# Machine-learning estimates for materials that may not exist

Q: What does ML-r2SCAN+rVV10 with HSE06 band edges give for LaAsTe (001) grown on ZnSnF6 (11-20)?
A: The Ev(LaAsTe) - Ev(ZnSnF6) is 6.0 eV.

Q: What does ML-r2SCAN+rVV10 with HSE06 band edges give for RbCl (100) grown on TaON (100)?
A: The Ev(RbCl) - Ev(TaON) is -0.6 eV.

Q: What does ML-r2SCAN+rVV10 with HSE06 band edges give for SiGe (110) grown on Cu2HgGeS4 (110), lattice match 3?
A: The Ev(SiGe) - Ev(Cu2HgGeS4) is 0.6 eV.

Task: estimate the ML-r2SCAN+rVV10 with HSE06 band edges result for Ga3PO7 (11-20) grown on SrTiO3 (100).
Answer: Ev(Ga3PO7) - Ev(SrTiO3) -1.1 eV

Task: estimate the ML-r2SCAN+rVV10 with HSE06 band edges result for P21/m ZrS3(001) on Pm-3m SrTiO3(110).
Answer: Ev(ZrS3) - Ev(SrTiO3) 0.3 eV

Q: What does ML-r2SCAN+rVV10 with HSE06 band edges give for KTaO3 (100) grown on GaAs (100)?
A: The Ev(KTaO3) - Ev(GaAs) is -3.6 eV.

Task: estimate the ML-r2SCAN+rVV10 with HSE06 band edges result for CaO (100) grown on SrGeTeO6 (11-22), lattice match 2.
Answer: Ev(CaO) - Ev(SrGeTeO6) 1.8 eV

Task: estimate the ML-r2SCAN+rVV10 with HSE06 band edges result for NaBr (100) grown on Cu2ZnSnS4 (001).
Answer: Ev(NaBr) - Ev(Cu2ZnSnS4) -2.2 eV

Q: What does ML-r2SCAN+rVV10 with HSE06 band edges give for Fm-3m K2Te(110) on Pnma Sb2S3(100)?
A: The Ev(K2Te) - Ev(Sb2S3) is 0.2 eV.

Q: What does ML-r2SCAN+rVV10 with HSE06 band edges give for P-3m1 CaMg2Sb2(0001) on Fm-3m SnF3(111)?
A: The Ev(CaMg2Sb2) - Ev(SnF3) is 3.3 eV.

Q: What does ML-r2SCAN+rVV10 with HSE06 band edges give for SrGa2Te4 (010) grown on FeAs2 (001)?
A: The Ev(SrGa2Te4) - Ev(FeAs2) is -0.3 eV.

Q: What does ML-r2SCAN+rVV10 with HSE06 band edges give for CaWO4 (001) grown on TiS3 (001)?
A: The Ev(CaWO4) - Ev(TiS3) is -2.6 eV.

Q: What does ML-r2SCAN+rVV10 with HSE06 band edges give for SrS (100) grown on ZrCl2 (0001)?
A: The Ev(SrS) - Ev(ZrCl2) is -0.6 eV.

Task: estimate the ML-r2SCAN+rVV10 with HSE06 band edges result for CaSb2O6 (11-20) grown on AlSb (100), lattice match 2.
Answer: Ev(CaSb2O6) - Ev(AlSb) -3.7 eV

Task: estimate the ML-r2SCAN+rVV10 with HSE06 band edges result for Pn-3m Cu2O(111) on R-3m Sr3P2O8(01-12), fit 2.
Answer: Ev(Cu2O) - Ev(Sr3P2O8) 3.0 eV

Q: What does ML-r2SCAN+rVV10 with HSE06 band edges give for rhombohedral BaTiO3 (11-20) grown on ZnSiAs2 (101)?
A: The Ev(BaTiO3) - Ev(ZnSiAs2) is -3.0 eV.